Estimates for ideal, clean interfaces

crystal; theory; interfacial work of separation [J/m²]
Pm-3m Mg3NF3(100)/P213 ZrOS(100); ML-r2SCAN+rVV10; 1.8